Output of a DFT surrogate.

a-Ge–Te–Se (34 at.% Ge, 31 at.% Te and 35 at.% Se) / ML-r2SCAN+rVV10 (remark: a learned potential made the glass) / formation energy per atom (E_form): -0.07 eV atom⁻¹
amorphous Si76Ti11Al7Ni6 oxynitride with 20% N / ML-r2SCAN+rVV10 (remark: a learned potential made the glass) / formation energy per atom (E_form): -2.52 eV atom⁻¹
a-SnSiYOx (Sn:Si:Y = 52:39:9) / ML-r2SCAN+rVV10 (remark: a learned potential made the glass) / formation energy per atom (E_form): -2.34 eV atom⁻¹
amorphous Co77B14Sc9 / ML-r²SCAN (remark: a learned potential made the glass) / formation energy per atom (E_form): -0.02 eV atom⁻¹
amorphous Zr59Ca12Hf18Cu11 / ML-r²SCAN (remark: a learned potential made the glass) / formation energy per atom (E_form): 0.15 eV atom⁻¹
a-Si-Lu-Y-O-N (cation ratio Si:Lu:Y = 51:39:10, N/(N+O) = 0.4) / ML-r2SCAN+rVV10 (remark: a learned potential made the glass) / formation energy per atom (E_form): -2.56 eV atom⁻¹
a-Nb–Si–N–H (31 at.% Nb, 27 at.% Si, 20 at.% N and 22 at.% H, 2.124 g/cc) / ML-r2SCAN+rVV10 (remark: a learned potential made the glass) / formation energy per atom (E_form): -0.42 eV atom⁻¹
a-SiCaOx (Si:Ca = 50:50) / ML-r2SCAN+rVV10 (remark: a learned potential made the glass) / formation energy per atom (E_form): -3.22 eV atom⁻¹
a-B0.774N0.226:H (38 at.% H, 2.310 g/cc) / ML-r2SCAN+rVV10 (remark: a learned potential made the glass) / formation energy per atom (E_form): -0.13 eV atom⁻¹
a-AlGaSiOx (Al:Ga:Si = 55:26:19) / ML-r2SCAN+rVV10 (remark: a learned potential made the glass) / formation energy per atom (E_form): -2.82 eV atom⁻¹
Al–Zr metallic glass (62 at.% Al and 38 at.% Zr) / ML-r²SCAN (remark: a learned potential made the glass) / formation energy per atom (E_form): -0.29 eV atom⁻¹
a-AlTiLaOx (Al:Ti:La = 58:31:11) / ML-r2SCAN+rVV10 (remark: a learned potential made the glass) / formation energy per atom (E_form): -3.34 eV atom⁻¹
a-Si0.527C0.473:H (26 at.% H, 2.234 g/cc) / ML-r2SCAN+rVV10 (remark: a learned potential made the glass) / formation energy per atom (E_form): 0.08 eV atom⁻¹
a-InWAlOx (In:W:Al = 70:18:12) / ML-r2SCAN+rVV10 (remark: a learned potential made the glass) / formation energy per atom (E_form): -2.06 eV atom⁻¹
a-In–Te (9 at.% In and 91 at.% Te) / ML-r2SCAN+rVV10 (remark: a learned potential made the glass) / formation energy per atom (E_form): 0.03 eV atom⁻¹
a-W–Te (6 at.% W and 94 at.% Te) / ML-r2SCAN+rVV10 (remark: a learned potential made the glass) / formation energy per atom (E_form): 0.10 eV atom⁻¹
amorphous Ge8Se83Te9 / ML-r2SCAN+rVV10 (remark: a learned potential made the glass) / formation energy per atom (E_form): 0.03 eV atom⁻¹
amorphous Zr82Ca18 oxide / ML-r2SCAN+rVV10 (remark: a learned potential made the glass) / formation energy per atom (E_form): -3.63 eV atom⁻¹
a-Sn–Te (46 at.% Sn and 54 at.% Te) / ML-r2SCAN+rVV10 (remark: a learned potential made the glass) / formation energy per atom (E_form): -0.09 eV atom⁻¹
amorphous Sb40Lu24Sn22W14 oxide / ML-r2SCAN+rVV10 (remark: a learned potential made the glass) / formation energy per atom (E_form): -2.14 eV atom⁻¹
a-AlZnOx (Al:Zn = 57:43) / ML-r2SCAN+rVV10 (remark: a learned potential made the glass) / formation energy per atom (E_form): -2.59 eV atom⁻¹
a-Ge–Si–Se (30 at.% Ge, 23 at.% Si and 47 at.% Se) / ML-r2SCAN+rVV10 (remark: a learned potential made the glass) / formation energy per atom (E_form): -0.15 eV atom⁻¹
amorphous tantalum germanium scandium oxide (Ge/(Ta+Ge+Sc) = 0.14, Sc/(Ta+Ge+Sc) = 0.09) / ML-r2SCAN+rVV10 (remark: a learned potential made the glass) / formation energy per atom (E_form): -2.92 eV atom⁻¹
a-B0.515C0.076N0.409:H (34 at.% H, 2.038 g/cc) / ML-r2SCAN+rVV10 (remark: a learned potential made the glass) / formation energy per atom (E_form): -0.51 eV atom⁻¹